Machine-learning estimates, not calculations

4H-carborundum (P6_3mc), pair made of antisite Si on the C sublattice and Zn substituting for Si by surrogate HSE06 (remark: shallow levels aren't counted) → transition level ε(1-/0) measured from the VBM 1.16 eV
beta-trisilicon tetranitride, pair made of O substituting for N and Sc substituting for Si by ML-estimated HSE06 (remark: shallow levels aren't counted) → transition level ε(4-/2-) measured from the VBM 5.72 eV
zinc-blende GaP (F-43m), Mn on Ga's site next to Ta on Ga's site by ML-HSE06 (remark: shallow levels aren't counted) → transition level ε(0/1+) measured from the VBM 1.03 eV
WSe2 (P63/mmc), Fe migration by the interstitial mechanism, bulk 2H, charge +3 by estimated r2SCAN → migration barrier 1.08 eV
HfZrO4 (Pc), Ba on Hf's site next to Sb on Zr's site, an ordered alloy by ML-predicted HSE06 (remark: shallow levels aren't counted) → transition level ε(1+/2+) measured from the VBM 0.61 eV
zinc-blende InP (F-43m), As on In's site next to interstitial Ni by ML-predicted HSE06 → binding energy for As(In) (q = 0) + Ni(i) (q = 0) → (As(In)–Ni(i)) (q = 0) (positive if bound) 0.56 eV
hafnium(IV) oxide (Pca2_1), pair made of Ca substituting for Hf and N substituting for O by ML-predicted HSE06 → binding energy for Ca(Hf) (q = -2) + N(O) (q = +3) → (Ca(Hf)–N(O)) (q = +1) (positive if bound) 1.72 eV
m-zirconium(IV) oxide, pair made of P substituting for O and a H interstitial by ML-HSE06 → binding energy for P(O) (q = +7) + H(i) (q = +1) → (P(O)–H(i)) (q = +8) (positive if bound) -0.79 eV
monoclinic gallium sesquioxide, pair made of an O monovacancy and interstitial Ga by estimated HSE06 → binding energy for V(O) (q = 0) + Ga(i) (q = +1) + 2 e⁻ → (V(O)–Ga(i)) (q = -1) (positive if bound) 1.13 eV
hexagonal lanthanum sesquioxide, V(O)-mediated Br(O) diffusion, triply positive by estimated r2SCAN → migration barrier 1.56 eV
zinc monoselenide, pair made of Y substituting for Zn and a H interstitial by surrogate HSE06 → binding energy for Y(Zn) (q = +1) + H(i) (q = -1) → (Y(Zn)–H(i)) (q = 0) (positive if bound) 0.82 eV
diamond-cubic carbon, diffusion of interstitial Y, triply positive by ML-predicted r2SCAN → migration barrier 2.69 eV